Approximate values from a learned model (not simulated directly):

ML-r2SCAN+rVV10 predicts that Fm-3m LaN(100) on I-4 ZnAl2Se4(100), fit 2 has an interface dipole of -1.69 eV.
ML-r2SCAN and HSE06 gives Nd$_3$ZnCdGaS$_8$ [P$\bar{1}$, No. 2] an optical anisotropy Δn of 0.064.